Machine-learning estimates, not calculations

Task: estimate the ML-estimated hybrid DFT (HSE06) result for the (Mnᵢ + Si_C) complex in C (Fd3̄m).
Answer: pair binding energy for neutral pair from neutral constituents (> 0 is attractive) 0.61 eV

Q: What does ML-estimated hybrid DFT (HSE06) give for Fe diffusing interstitially in 3C-SiC (F4̄3m) (charge state +1)?
A: The migration barrier is 2.6 eV.

Task: estimate the ML-DFT (r2SCAN) result for Ge diffusing interstitially in orthorhombic Si₂N₂O (Cmc2₁) (charge state +4).
Answer: migration barrier 1.19 eV

Q: What does ML-estimated DFT (r2SCAN) give for C migration by the interstitial mechanism in BeO (P63mc) (wurtzite, charge +4)?
A: The migration barrier is 2.5 eV.